compound  symmetry  theory  average electron effective mass [mₑ]
triclinic Mn2Ca2Rb2Br5O5  P-1  ML-r²SCAN+U+rVV10  10.7
rhombohedral Ge3As2S3  R-3  ML-r²SCAN  0.59